Neural-network predictions for possibly hypothetical materials.

amorphous Nb80H16N4 at 2.044 g/cm³ by ML-r2SCAN (remark: a learned potential made the glass) -> static dielectric constant 16.7